Properties predicted by machine learning (not first-principles results):

Zr12BTi6N5(01-11) slab in P-3m1 by an ML model of the study of adsorption in HSE06+D4 (starting from r2SCAN's structures) => adsorption energy of nitrogen from HSE06 with the D4 dispersion correction -3.8 eV
GdRbS2(0001) slab in R-3m, from the bulk band edges by ML-DFT-HSE06 => E_vac − E_VBM 2.2 eV
Cs3TaTe4 in Pnma, neutral Te vacancy, Te-rich by ML-r2SCAN+rVV10 => formation energy 3.3 eV
W3ZnK4O12 in P6122 by ML-DFT-r2SCAN => mh* 8 m₀
HAsO3 in P-1 by ML-DFT-HSE06 => predicted Eg 5.2 eV
Si(111)/PtTe interface by ML-DFT-r2SCAN => interface energy E_int -0.2 J m⁻²
amorphous 32.2SnO2–30ZnO–26.7GeO2–11.1Ga2O3 (mol%) by ML-r2SCAN+rVV10 (remark: a learned potential made the glass) => ΔE_form -1.8 eV/atom
Sr3SiO in Pnma, Cl on O's site by ML-DFT-HSE06 (remark: further charges may be stable) => donor level (1+/0) above Ev 0.6 eV